Estimated by a model fitted to DFT

* wurtzite GaN, nearest-neighbour configuration of P at a site normally held by N and an extra Co atom between lattice sites: ML-predicted HSE06 binding energy (positive if they attract) (P_N(0) + Co_i(+2) → P_N–Co_i(+2)) 0.29 eV